* a-Si0.89Al0.11O1.251N0.463: ML-r²SCAN (remark: a learned potential made the glass) energy of formation (E_form) -2.33 eV atom⁻¹
* a-Si6As8Te75Se11: ML-r2SCAN+D3 (remark: a learned potential made the glass) energy of formation (E_form) 0.07 eV atom⁻¹
* a-Si46S54: ML-r2SCAN+D3 (remark: a learned potential made the glass) energy of formation (E_form) -0.45 eV atom⁻¹
* a-Si0.71Y0.29O1.54N0.21: ML-r²SCAN (remark: a learned potential made the glass) energy of formation (E_form) -2.91 eV atom⁻¹
* amorphous Al46La44As10 oxide: ML-r²SCAN (remark: a learned potential made the glass) energy of formation (E_form) -3.30 eV atom⁻¹
* amorphous Si77Ta23 oxide: ML-r²SCAN (remark: a learned potential made the glass) energy of formation (E_form) -2.93 eV atom⁻¹
* a-Ge55Te19Se26: ML-r2SCAN+D3 (remark: a learned potential made the glass) energy of formation (E_form) -0.01 eV atom⁻¹
* a-Ga32As49Se19: ML-r2SCAN+D3 (remark: a learned potential made the glass) energy of formation (E_form) -0.31 eV atom⁻¹
* a-(GeO2)0.758(Ta2O5)0.18(Sc2O3)0.062: ML-r²SCAN (remark: a learned potential made the glass) energy of formation (E_form) -2.50 eV atom⁻¹
* a-Ge53S47: ML-r2SCAN+D3 (remark: a learned potential made the glass) energy of formation (E_form) -0.13 eV atom⁻¹
* a-As29Se71: ML-r2SCAN+D3 (remark: a learned potential made the glass) energy of formation (E_form) 0.01 eV atom⁻¹
* a-Al0.54Si0.46O0.995N0.49: ML-r²SCAN (remark: a learned potential made the glass) energy of formation (E_form) -2.33 eV atom⁻¹
* amorphous Al65Ga35 oxynitride with 36% N: ML-r²SCAN (remark: a learned potential made the glass) energy of formation (E_form) -2.14 eV atom⁻¹
* amorphous Si45Al42Sr13 oxynitride with 30% N: ML-r²SCAN (remark: a learned potential made the glass) energy of formation (E_form) -2.46 eV atom⁻¹
* a-Si0.6Sr0.33Sc0.07O1.336N0.2: ML-r²SCAN (remark: a learned potential made the glass) energy of formation (E_form) -2.88 eV atom⁻¹
* a-Y0.49Si0.44Sc0.07O1.498N0.148: ML-r²SCAN (remark: a learned potential made the glass) energy of formation (E_form) -3.25 eV atom⁻¹